Machine-learned estimates follow: all values approximate what the named method would give, and none is a calculation or measurement. Some random noise has been added.

In this work, the neutral-state binding energy for the nearest-neighbour configuration of the Ag-on-Si substitution and an extra C atom between lattice sites in SiGe, ordered as zinc blende (the real alloy is random) at the ML-estimated HSE06 level is 1.1 eV.
For Pt-ended delafossite-type PtCoO2(0001) covered first with 8.8 B atoms per square nanometre and then with Fe(110) (remark: not checked against measurements), ML-estimated r2SCAN gives the separation energy per unit area (after relaxation, impurity kept on the side that minimizes the energy) as 4.78 J/m².
Here the binding energy (drop in energy from two distant neutral defects to one neutral pair) for Au at a site normally held by Ge next to a vacancy on the Si sublattice in SiGe is given by ML-estimated HSE06 as about 1.02 eV.
We consider one H atom in an interstitial position at the interface that Si(110) forms with Mo3Si (A15) (remark: an idealized interface), for which the ML-estimated r2SCAN segregation energy per atom (most stable interface position minus a position inside the semiconductor) is -1.3 eV.
If ML-estimated r2SCAN is used for Mo(110) deposited over 9.8 atoms of C per square nanometre on LaScO3(100) (orthorhombic perovskite structure) (remark: not checked against measurements), the resulting relaxed work of separation is 0.7 J/m2.
ML-estimated HSE06 binding energy (drop in energy from two distant neutral defects to one neutral pair) for the nearest-neighbour configuration of substitutional C on the Se site and an extra Ag atom between lattice sites in zinc-blende ZnSe: 2.88 eV.
Q: What is the ML-estimated HSE06 defect-pair binding energy for the S interstitial immediately neighbouring a single Ru interstitial in bixbyite Y2O3 (remark: all defects neutral)? A: 4.1 eV.
